Q: What does ML-r²SCAN give for V6Cr5Ni (Immm, no. 71)?
A: The ΔH_f is -0.01 eV atom⁻¹.

Task: estimate the ML-r²SCAN result for La3Y6Lu2BiTe18 (R32, no. 155).
Answer: ΔH_f -1.55 eV atom⁻¹

Q: What does ML-r²SCAN give for CsTlP2S6 (Pmmn, no. 59)?
A: The ΔH_f is -0.62 eV atom⁻¹.

Q: What does ML-r²SCAN give for SrMn(CO3)2 (P-31c, no. 163)?
A: The ΔH_f is -2.11 eV atom⁻¹.